Rough figures, taken from calculations and perturbed at random

At the approximate HSE06 level, Be on the Ga sublattice and In on the Ga sublattice side by side in β-Ga2O3 shows a defect-pair binding energy for Be_Ga(-1) + In_Ga(0) → Be_Ga–In_Ga(-1) of -0.27 eV.

At the approximate r2SCAN level, Al_int carrying total charge +1 in Si3N4 (β-phase) shows a hopping barrier for long-range diffusion (along [0 0 1]) of 0.87 eV.

According to approximate HSE06, the La_Al-O_i pair in α-Al2O3 in R-3c has a transition level above valence band (0/-2) of 4.49 eV.

At the approximate HSE06 level, an interstitial Cr atom next to one Sn atom in place of a host Si atom in diamond cubic Si in Fd-3m shows a binding energy for E_F pinned at the valence band's top of 0.01 eV.

According to approximate HSE06, Si on Ga's site next to a vacancy of Ga in InGaZnO4 in P2/m (an ordered alloy) (remark: Si_Ga–v_Ga can rearrange into a lower defect; the host may rearrange around v_Ga(0); v_Ga can rearrange into a lower defect) has a binding energy (positive if they attract) (Fermi level at mid-gap) of 1 eV.

At the approximate HSE06 level, Ca on Y's site next to Hf on Y's site in cubic Y2O3 in Ia-3 shows a thermodynamic 0/-1 level above the valence band of 5.32 eV.

At the approximate r2SCAN level, Cl_O–V_O pair, q = +1 in ZrSiO4 (zircon-type) (remark: At the highest saddle the closed shell isn't the lowest electronic state) shows a migration barrier (in all three dimensions) of 3.9 eV.

According to approximate HSE06, the Bi-on-Ge substitution and the C_Ge substitutional defect on neighbouring sites in Ge-I has a charge-conserving binding energy for Bi_Ge(+1) + C_Ge(0) → Bi_Ge–C_Ge(+1) of 0.47 eV.

At the approximate HSE06 level, N on the O site next to a H atom at an interstitial site in zincite (ZnO) (remark: N_O–H_i(+4) may not be converged) shows a ε(+4/+1) measured down from the conduction band edge of 2.31 eV.

According to approximate HSE06, a nearest-neighbor pair of a S_O substitution and carbon substituting for oxygen in monoclinic HfO2 in P21/c (remark: a level of C_O–S_O may be missing) has a transition level above valence band (+1/0) of 2.6 eV.

According to approximate HSE06, a nearest-neighbor pair of a Si_As substitution and silicon replacing an arsenic atom in zinc-blende GaAs in F-43m has a binding energy (positive if they attract) (Fermi level at mid-gap) of -0.39 eV.

According to approximate HSE06, a complex of Al substituting for La and a vacant O site in hexagonal La2O3 has a -1/-2 charge-state transition energy above the VBM of 4.67 eV.